Values estimated by a neural network (not calculations)

When Au4Cu3Ir3Pd4Te2 (space group No. 4) is calculated with ML-DFT (r2SCAN), the ε2^inter(2 eV) is 22.4.

When Hf5N2Sc (space group No. 2) is calculated with ML-DFT (r2SCAN), the ε2^inter(2 eV) is 16.0.

We ran ML-DFT (r2SCAN) on Au4IrPt (space group No. 38) and found that its ε2^inter(2 eV) is 20.4.

When Ta24Os4Pd3Pt (space group Pm-3) is calculated with ML-DFT (r2SCAN), the ε2^inter(2 eV) is 36.2.

When FeTi3W2 (space group No. 166) is calculated with ML-DFT (r2SCAN), the ε2^inter(2 eV) is 29.1.

When La6SiW (space group No. 38) is calculated with ML-DFT (r2SCAN), the ε2^inter(2 eV) is 24.3.

When CoFe3In (space group No. 11) is calculated with ML-DFT (r2SCAN), the ε2^inter(2 eV) is 17.1.

We ran ML-DFT (r2SCAN) on Mg13Rb (space group No. 226) and found that its ε2^inter(2 eV) is 12.9.

When Co9NiTc3Th4Ti3 (space group No. 187) is calculated with ML-DFT (r2SCAN), the ε2^inter(2 eV) is 32.1.

We ran ML-DFT (r2SCAN) on As3Sc3Sr (space group No. 63) and found that its ε2^inter(2 eV) is 5.86.

We ran ML-DFT (r2SCAN) on HoRh2Sn2 (space group No. 139) and found that its ε2^inter(2 eV) is 14.1.

We ran ML-DFT (r2SCAN) on AlMnNi3Pt2 (space group No. 156) and found that its ε2^inter(2 eV) is 21.0.